Estimated by a model fitted to DFT

ML-predicted HSE run on 4H-SiC, vanadium interstitial complexed with a Si vacancy finished: binding energy (positive if they attract) (v_Si(-2) + vanadium_i(0) → v_Si–vanadium_i(-2)) = 4.88 eV